Learned estimates of DFT results for known or invented materials (not simulated directly).

Formula & Functional & Remark & Hole barrier from the first layer into the second [eV] \\
\hline
β-Al1.25In0.5Ga0.25O3/β-In0.25Ga1.75O3 on β-AlIn0.25Ga0.75O3(010) & an ML model of a dielectric-dependent hybrid with spin–orbit coupling & this method failed a lab check & -0.11 \\
BaZr0.75Ti0.25O3/PbHfO3 on SrTiO3(001) & an ML model of a dielectric-dependent hybrid with spin–orbit coupling & this method failed a lab check & -0.99 \\
KTaO₃/K₀.₅Ag₀.₅Nb₀.₇₅Sb₀.₂₅O₃, coherently strained to (001)-oriented SrTiO₃ & an ML model of a dielectric-dependent hybrid with spin–orbit coupling & this method failed a lab check & -0.45 \\
CaSnₓTi₁₋ₓO₃ (x = 0.75)/LaGaₓSc₁₋ₓO₃ (x = 0.75), coherently strained to (001)-oriented LaAl₀.₂₅Sc₀.₇₅O₃ & an ML model of a dielectric-dependent hybrid with spin–orbit coupling & this method failed a lab check & -0.40 \\
PbTiO₃/YScₓIn₁₋ₓO₃ (x = 0.25), coherently strained to (001)-oriented SrTiO₃ & an ML model of a dielectric-dependent hybrid with spin–orbit coupling & this method failed a lab check & 1.09 \\
β-AlₓIn₁₋ₓGaO₃ (x = 0.5)/β-(AlₓGa₁₋ₓ)₂O₃ (x = 0.625), coherently strained to (2̄01)-oriented β-Ga₂O₃ & an ML model of a dielectric-dependent hybrid with spin–orbit coupling & this method failed a lab check & 0.68 \\
CaZrₓGe₁₋ₓO₃ (x = 0.5)/KTaₓNb₁₋ₓO₃ (x = 0.5), coherently strained to (001)-oriented SrSnO₃ & an ML model of a dielectric-dependent hybrid with spin–orbit coupling & this method failed a lab check & -0.46 \\
SrTiₓGe₁₋ₓO₃ (x = 0.75)/LaₓBi₁₋ₓScO₃ (x = 0.5), coherently strained to (001)-oriented PbSn₀.₅Ti₀.₅O₃ & an ML model of a dielectric-dependent hybrid with spin–orbit coupling & this method failed a lab check & -0.57 \\
K₀.₅Na₀.₅Ta₀.₂₅Nb₀.₇₅O₃/SrGeO₃, coherently strained to (001)-oriented SrTiO₃ & an ML model of a dielectric-dependent hybrid with spin–orbit coupling & this method failed a lab check & -0.24 \\
BaTiO₃/LaₓY₁₋ₓLuO₃ (x = 0.5), coherently strained to (001)-oriented Ba₀.₅Sr₀.₅HfO₃ & an ML model of a dielectric-dependent hybrid with spin–orbit coupling & this method failed a lab check & 0.08 \\
La0.5Bi0.5YO3/BiInO3 on AgTaO3(001) & an ML model of a dielectric-dependent hybrid with spin–orbit coupling & this method failed a lab check & 0.15 \\
BaZrₓTi₁₋ₓO₃ (x = 0.5)/Ba₀.₅Ca₀.₅Hf₀.₅Ti₀.₅O₃, coherently strained to (001)-oriented BaSnO₃ & an ML model of a dielectric-dependent hybrid with spin–orbit coupling & this method failed a lab check & 0.11 \\